Surrogate-model predictions

ML-r2SCAN+rVV10 run on trigonal Co2AlSi2(01-11) grown on orthorhombic Sb2Se3(100) (remark: this method failed a lab check: work of separation) finished: work of separation = 1.07 J/m²